Q: What does ML-r2SCAN with HSE06 band edges give for HfH₂ deposited on AlGaN₂ (000-1) (remark: this method failed a lab check)?
A: The hole barrier height is 2.70 eV.

Q: What does ML-r2SCAN with HSE06 band edges give for V₃Ir deposited on Si (111), with Li segregated at the interface (remark: this method failed a lab check)?
A: The hole barrier height is 0.66 eV.

Q: What does ML-r2SCAN with HSE06 band edges give for TaRu on Ge(001) (remark: this method failed a lab check)?
A: The hole barrier height is 0.04 eV.

Q: What does ML-r2SCAN with HSE06 band edges give for MgIr₂ deposited on GaN (10-10) (remark: this method failed a lab check)?
A: The hole barrier height is 1.89 eV.

Task: estimate the ML-r2SCAN with HSE06 band edges result for ScZn deposited on BeTe (110) (remark: this method failed a lab check).
Answer: hole barrier height 1.09 eV

Q: What does ML-r2SCAN with HSE06 band edges give for YPb₃ deposited on GaN (0001) (remark: this method failed a lab check)?
A: The hole barrier height is 2.27 eV.

Q: What does ML-r2SCAN with HSE06 band edges give for La₃Sn₇ deposited on 3C-SiC (001) (remark: this method failed a lab check)?
A: The hole barrier height is 1.82 eV.

Q: What does ML-r2SCAN with HSE06 band edges give for Nb deposited on diamond (110) (remark: this method failed a lab check)?
A: The hole barrier height is 1.00 eV.

Task: estimate the ML-r2SCAN with HSE06 band edges result for ErS deposited on H-terminated diamond (001) (remark: this method failed a lab check; 4f levels left out).
Answer: hole barrier height 0.87 eV

Q: What does ML-r2SCAN with HSE06 band edges give for Pd₃Sn deposited on F-terminated diamond (001) (remark: this method failed a lab check)?
A: The hole barrier height is 4.01 eV.

Task: estimate the ML-r2SCAN with HSE06 band edges result for ZrNi₃ deposited on Ge (111) (remark: this method failed a lab check).
Answer: hole barrier height 0.15 eV

Q: What does ML-r2SCAN with HSE06 band edges give for TiZn₃ deposited on AlGaN₂ (10-10) (remark: this method failed a lab check)?
A: The hole barrier height is 2.66 eV.

Task: estimate the ML-r2SCAN with HSE06 band edges result for V3B2 on GaSb(001) (remark: this method failed a lab check).
Answer: hole barrier height 0.09 eV

Q: What does ML-r2SCAN with HSE06 band edges give for Sc₃Si₅ deposited on ZnO (10-10) (remark: this method failed a lab check)?
A: The hole barrier height is 2.87 eV.

Task: estimate the ML-r2SCAN with HSE06 band edges result for ScRh₃ deposited on GaN (000-1) (remark: this method failed a lab check).
Answer: hole barrier height 2.57 eV

Q: What does ML-r2SCAN with HSE06 band edges give for Zr₅Si₃ deposited on AlGaN₂ (10-10) (remark: this method failed a lab check)?
A: The hole barrier height is 2.60 eV.

Task: estimate the ML-r2SCAN with HSE06 band edges result for ScB₁₂ deposited on Si (111), with Te segregated at the interface (remark: this method failed a lab check).
Answer: hole barrier height 0.93 eV

Task: estimate the ML-r2SCAN with HSE06 band edges result for Mg₂Er deposited on α-Ga₂O₃ (0001) (remark: this method failed a lab check; 4f levels left out).
Answer: hole barrier height 4.72 eV

Task: estimate the ML-r2SCAN with HSE06 band edges result for Hf₂Si deposited on 3C-SiC (110) (remark: this method failed a lab check).
Answer: hole barrier height 1.73 eV

Task: estimate the ML-r2SCAN with HSE06 band edges result for V₃Sb deposited on Si (111) (remark: this method failed a lab check).
Answer: hole barrier height 0.70 eV

Q: What does ML-r2SCAN with HSE06 band edges give for YTe deposited on Ge (001) (remark: this method failed a lab check)?
A: The hole barrier height is 0.17 eV.

Q: What does ML-r2SCAN with HSE06 band edges give for MoN deposited on 3C-SiC (110) (remark: this method failed a lab check)?
A: The hole barrier height is 1.76 eV.

Q: What does ML-r2SCAN with HSE06 band edges give for LaIr₅ deposited on Si (001), with As segregated at the interface (remark: this method failed a lab check)?
A: The hole barrier height is 0.64 eV.

Task: estimate the ML-r2SCAN with HSE06 band edges result for YCu₂ deposited on InAs (001) (remark: this method failed a lab check).
Answer: hole barrier height 0.93 eV